Machine-learning estimates, not calculations

Within ML-predicted r2SCAN+rVV10, cubic HfW₂ (111) on hexagonal Ti (0001) is found to have a work of separation of 5.8 J/m2.